CuPd(110) on C-ended WC(0001) (tungsten carbide structure)
functional: ML-r2SCAN+rVV10
remark: this method failed a lab check
ideal work of separation (W_sep): 4.64 J m-2

orthorhombic perovskite-structured YAlO3(001)–K(110) interface
functional: ML-r2SCAN+rVV10
remark: this method failed a lab check
ideal work of separation (W_sep): 0.56 J m-2

TiO2(001) (brookite type)–CuZn(110) interface
functional: ML-r2SCAN+rVV10
remark: this method failed a lab check
ideal work of separation (W_sep): 0.85 J m-2

orthorhombic perovskite-structured LaInO3(100)–Sr(001) interface
functional: ML-r2SCAN+rVV10
remark: this method failed a lab check
ideal work of separation (W_sep): 1.80 J m-2

matlockite-structured LaOBr(001)–Ru(0001) interface
functional: ML-r2SCAN+rVV10
remark: this method failed a lab check
ideal work of separation (W_sep): 0.58 J m-2

Si-terminated A15-structured V3Si(111)–Zn(0001) interface
functional: ML-r2SCAN+rVV10
remark: this method failed a lab check
ideal work of separation (W_sep): 2.65 J m-2

orthorhombic perovskite-structured LaScO3(010)–Sb(0001) interface
functional: ML-r2SCAN+rVV10
remark: this method failed a lab check
ideal work of separation (W_sep): 0.79 J m-2

cuprite-structured Cu2O(111)–Pb(001) interface
functional: ML-r2SCAN+rVV10
remark: this method failed a lab check
ideal work of separation (W_sep): 1.03 J m-2

Sr(111) on NbSi2(11−21) (C40 structure)
functional: ML-r2SCAN+rVV10
remark: this method failed a lab check
ideal work of separation (W_sep): 1.81 J m-2

rock salt-structured NaCl(001)–Co(0001) interface
functional: ML-r2SCAN+rVV10
remark: this method failed a lab check
ideal work of separation (W_sep): 0.43 J m-2

Pb(001) on Hf-ended SrHfO3(010) (orthorhombic perovskite structure)
functional: ML-r2SCAN+rVV10
remark: this method failed a lab check
ideal work of separation (W_sep): 0.55 J m-2

rutile-structured IrO2(110)–Li(110) interface
functional: ML-r2SCAN+rVV10
remark: this method failed a lab check
ideal work of separation (W_sep): 3.87 J m-2

olivine-structured BeAl2O4(100)–Os(0001) interface
functional: ML-r2SCAN+rVV10
remark: this method failed a lab check
ideal work of separation (W_sep): 1.62 J m-2

orthorhombic perovskite-structured LaGaO3(120)–Ru(0001) interface
functional: ML-r2SCAN+rVV10
remark: this method failed a lab check
ideal work of separation (W_sep): 1.67 J m-2

V-terminated cubic perovskite-structured SrVO3(001)–CoAl(110) interface
functional: ML-r2SCAN+rVV10
remark: this method failed a lab check
ideal work of separation (W_sep): 1.89 J m-2

V(110) on SnO(001) (litharge structure)
functional: ML-r2SCAN+rVV10
remark: this method failed a lab check
ideal work of separation (W_sep): 1.75 J m-2